a-Al0.6Hf0.4O1.46N0.16/Ga2AsP interface | ML-r²SCAN with hybrid band edges (remark: a learned potential made the glass; this method failed a lab check) | electron barrier: 1.74 eV
amorphous Ca2Lu2O5 on 4H-SiC | ML-r²SCAN with hybrid band edges (remark: a learned potential made the glass; this method failed a lab check) | electron barrier: -0.35 eV
a-BaTiO3/GaSb interface | ML-r²SCAN with hybrid band edges (remark: a learned potential made the glass; this method failed a lab check) | electron barrier: 2.15 eV
a-Sn0.8Ca0.2O1.8/Ge7Sn interface | ML-r²SCAN with hybrid band edges (remark: a learned potential made the glass; this method failed a lab check) | electron barrier: 0.20 eV